1. Rb5Te3 (I-42m): ML-r2SCAN+rVV10 and r2SCAN dimensionless Fröhlich hole–phonon coupling constant 5.8
2. Sc5Ti2Al13 (P4/mmm): ML-DFT-r2SCAN R at λ = 450 nm 52.2 %
3. BiNb3O9 (Pnma): ML-r2SCAN+rVV10 cohesive energy of the solid 6.41 eV/atom
4. In0.1875Al0.75Ga0.0625N/InAlN (In content 18.75%) on a (0001) GaN substrate: ML-HSE06+SOC estimated energy gap of the first layer 3.78 eV
5. Ca2LuRuO6 (P21/c): ML-DFT-r2SCAN 33 component of the elastic stiffness tensor in Voigt notation 286 GPa
6. Mg2SnBi (P1): ML-r2SCAN+rVV10 product of resistivity and electron mean free path along the most favourable axis 195 ×10⁻¹⁶ Ω m²
7. UTe2I2 (C2/m), (001) face, from the bulk band edges: ML-DFT-HSE06 electron affinity χ 4.68 eV
8. Y6WO12 (10-11) with a Sb2Se3 (100) overlayer, lattice match 2: ML-r2SCAN+rVV10 with HSE06 band edges conduction band discontinuity ΔE_c (positive if higher in the film) -0.80 eV